CaMg3Sn4N8 in Pna21
functional: ML-r²SCAN shifted to the HSE06 gap
photon energy at which the direct absorption coefficient reaches 1 μm⁻¹: 2.20 eV

Na₂O (111) [Fm3̄m]/AgYTe₂ (001) [P4̄2₁m] interface
functional: ML-r²SCAN+rVV10
interfacial dipole shift: -2.62 eV